These calculated values have been blurred a little, so none is exact

A W–Mg defect pair (WHf–MgHf) in monoclinic HfO2 was studied in approximate HSE06 hybrid DFT, where its complex binding energy (Mg_Hf^-2 + W_Hf^0 → (Mg_Hf-W_Hf)^-2, > 0 is attractive) equals 0.45 eV.